Predictions of a model fitted to DFT for real and hypothetical materials

[ML-r2SCAN+rVV10] a-Zr₀.₈₇Al₀.₁₃O₁.₄₆N₀.₃₂ (remark: a learned potential made the glass): formation energy per atom (E_form) = -3.22 eV atom⁻¹